Rough figures, taken from calculations and perturbed at random

{"compound": "HfZrO4", "space_group": "Pc", "system": "1NN complex of Y occupying one Hf site with one La atom in place of a host Zr atom, an ordered alloy", "method": "approximate HSE06", "remark": "the host may rearrange around La_Zr–Y_Hf(+2); the host may rearrange around La_Zr–Y_Hf(+1)", "+2/+1 level relative to the VBM [eV]": 0.7}
{"compound": "diamond", "system": "Al_C-As_C pair", "method": "approximate HSE06", "transition level above valence band (+2/+1) [eV]": 0.57}